Approximate values from a learned model for materials that may not exist (not first-principles results).

Ca-Nb-Sn compound CaNbSn [P4/nmm] | ML-DFT (r2SCAN) | unscreened plasma frequency: 3.08 eV
Ti-Pd-Rh compound TiPd2Rh3 [Cmmm] | ML-DFT (r2SCAN) | unscreened plasma frequency: 4.93 eV
CdGeAs2 [I-42d] | ML-r2SCAN+rVV10 | unscreened plasma frequency: 1.24 eV
Sc-In-Sn compound Sc4In3Sn [Pmm2] | ML-DFT (r2SCAN) | unscreened plasma frequency: 3.17 eV
Hf6V2ZnRu5Pt8 [Pmc2_1] | ML-DFT (r2SCAN) | unscreened plasma frequency: 2.44 eV
Li2Mn2Al3Pd3Pt [Cm] | ML-DFT (r2SCAN) | unscreened plasma frequency: 4.51 eV
La2Zr4GaGe (lanthanum zirconium gallium germanide) [Pmm2] | ML-DFT (r2SCAN) | unscreened plasma frequency: 2.62 eV
In-Sn-Pb-Au compound In2Sn2Pb2Au11 [Imm2] | ML-DFT (r2SCAN) | unscreened plasma frequency: 4.67 eV
La8C3OSe3 [R-3m] | ML-DFT (r2SCAN) | unscreened plasma frequency: 2.47 eV
Y3Rh2PdIn3 [P-62m] | ML-DFT (r2SCAN) | unscreened plasma frequency: 3.66 eV
Li2La6Sn11Pd9 [Cmcm] | ML-r2SCAN+rVV10 | unscreened plasma frequency: 3.05 eV
YAgSi (yttrium silver silicide) [P2_1/m] | ML-DFT (r2SCAN) | unscreened plasma frequency: 1.31 eV
Zr-Pt-Al compound Zr6Pt2Al [P-3m1] | ML-DFT (r2SCAN) | unscreened plasma frequency: 3.08 eV
Y-Au-Ir compound Y2Au5Ir [Cmcm] | ML-DFT (r2SCAN) | unscreened plasma frequency: 3.52 eV
Zr2Cr4Ga3C3 (zirconium chromium gallium carbide) [C2/c] | ML-DFT (r2SCAN) | unscreened plasma frequency: 1.51 eV
Zr-Al-Ga-Ru compound ZrAl3Ga2Ru6 [Immm] | ML-DFT (r2SCAN) | unscreened plasma frequency: 4.83 eV
La2WPdSi (lanthanum tungsten palladium silicide) [P4/mmm] | ML-DFT (r2SCAN) | unscreened plasma frequency: 3.65 eV
Y-Ti-Pd compound YTi2Pd9 [P-6m2] | ML-r2SCAN, from the Fermi surface | average Drude plasma frequency: 2.97 eV
Y7GaAs4Pt4 [Pca2_1] | ML-DFT (r2SCAN) | unscreened plasma frequency: 2.50 eV
YRhPtSi2 (yttrium rhodium platinum silicide) [I-4m2] | ML-DFT (r2SCAN) | unscreened plasma frequency: 4.30 eV
CeFe2P2 (cerium iron phosphide) [I4/mmm] | ML-DFT (r2SCAN) | unscreened plasma frequency: 2.00 eV
Sr2CrSb3Pd3Rh [C2/c] | ML-DFT (r2SCAN) | unscreened plasma frequency: 2.56 eV
SrBaRu2O6 (strontium barium ruthenium oxide) [Pmc2_1] | ML-DFT (r2SCAN) | unscreened plasma frequency: 2.50 eV
Co3AlTe2 (cobalt aluminum telluride) [R3m] | ML-DFT (r2SCAN) | intraband plasma energy at the r2SCAN level: 2.56 eV
Cr-Ru-Rh-Pd compound Cr3RuRh2Pd3 [P-62m] | ML-DFT (r2SCAN) | unscreened plasma frequency: 3.30 eV
W2Fe3Co [P63/mmc] | ML-DFT (r2SCAN) | unscreened plasma frequency: 2.74 eV
La2Pd4Ge3As [Pmmn] | ML-DFT (r2SCAN) | unscreened plasma frequency: 4.00 eV
Mg7Sc3Cu15Si16 [Pna21] | ML-DFT (r2SCAN) | unscreened plasma frequency: 3.08 eV
MgRu2B2 [P4/mbm] | ML-DFT (r2SCAN) | unscreened plasma frequency: 3.18 eV
Ca-Pd-In compound CaPd4In6 [P-6m2] | ML-DFT (r2SCAN) | unscreened plasma frequency: 5.21 eV
BaMg4Ag8P6 (barium magnesium silver phosphide) [Immm] | ML-DFT (r2SCAN) | unscreened plasma frequency: 1.09 eV
Ni-Pd compound NiPd3 [I4/mmm] | ML-DFT (r2SCAN) | unscreened plasma frequency: 5.54 eV